{"compound": "strontium zinc sulfide (Sr2ZnS3)", "space_group": "Pnma", "system": "(203) slab", "method": "ML-RPBE", "adsorption energy of CO by RPBE [eV]": -0.2}
{"compound": "yttrium tungsten carbide (YWC2)", "space_group": "R-3m", "system": "(20-25) slab", "method": "ML-BEEF-vdW, on RPBE's structures", "adsorption energy of N by BEEF-vdW [eV]": -0.8}
{"compound": "intermetallic Ru3Ni(0001) surface", "space_group": "P-6m2", "method": "an ML model of the study of adsorption in HSE06+D4 (starting from r²SCAN's structures)", "adsorption energy of H by HSE06+D4 [eV]": -0.8}
{"compound": "intermetallic Mn2Ir(010) surface", "space_group": "Cmcm", "method": "ML-BEEF-vdW, on RPBE's structures", "adsorption energy of CO by BEEF-vdW [eV]": -1.7}
{"compound": "intermetallic Nb8Rh(112) surface", "space_group": "I4/mmm", "method": "ML-RPBE", "adsorption energy of N by RPBE [eV]": -2.2}
{"compound": "YPdAs2", "space_group": "P4/nmm", "system": "(102) surface", "method": "ML-RPBE", "adsorption energy of H by RPBE [eV]": -0.1}
{"compound": "barium copper nitride (BaCuN)", "space_group": "P4_2/mmc", "system": "(112) slab", "method": "an ML model of the study of adsorption in HSE06+D4 (starting from r²SCAN's structures)", "adsorption energy of OH by HSE06+D4 [eV]": -1.4}
{"compound": "CuAuS", "space_group": "C2/m", "system": "(100) surface", "method": "an ML model of the study of adsorption in HSE06 (starting from r²SCAN+rVV10's structures)", "adsorption energy of Cl by HSE06 [eV]": 0.4}
{"compound": "NiSO3", "space_group": "Pnma", "system": "(100) surface", "method": "an ML model of the study of adsorption in HSE06 (starting from r²SCAN's structures)", "adsorption energy of H by HSE06 [eV]": 0.7}
{"compound": "thallium iron chloride (Tl5FeCl8)", "space_group": "F-43m", "system": "(111) slab", "method": "ML-RPBE", "adsorption energy of H by RPBE [eV]": 0.2}
{"compound": "Ho2Te4O11(110) surface", "space_group": "C2/c", "method": "ML-r²SCAN", "adsorption energy of H by r2SCAN [eV]": 0.3}
{"compound": "magnesium cadmium hafnium oxide (MgCdHf2O6)", "space_group": "P2_1/m", "system": "(121) slab", "method": "ML-RPBE", "adsorption energy of N by RPBE [eV]": 2.0}